I41/amd YSi2(001) on Fm-3m NaCl(110) / ML-r2SCAN+rVV10 / d_min (film–substrate): 2.9 angstrom
Mo1 O6 Si1 V1 [Pc] / ML-r2SCAN+U shifted to the HSE06 gap / photovoltaic efficiency limit of a 0.5 μm film from direct optical transitions: 26 %
Cs2 Pd1 Po2 [Immm] / ML-r2SCAN+rVV10 / m_dh*: 1.7 m_0
Au2 Sr3 [R-3] / ML-DFT-r2SCAN / modulus of elasticity in tension: 31 GPa
Al1 Ba1 Pd6 [C2/c] / ML-DFT-r2SCAN / absorption cross section per unit volume of a small sphere in water from 700 to 1350 nm: 5.4 μm²/μm³
Al1 Cd1 Te1 [C2/m] / ML-r2SCAN + spin-orbit coupling / valence-band spin-splitting coefficient α: 0.000 eV Å
La9 Mg4 [I4/m] / ML-DFT-r2SCAN / product of resistivity and mean free path: 24 ×10⁻¹⁶ Ω m²
La1 Pd2 Si1 [Pmma] / ML-DFT-r2SCAN / minimum unscreened ħω_p over polarizations: 3.0 eV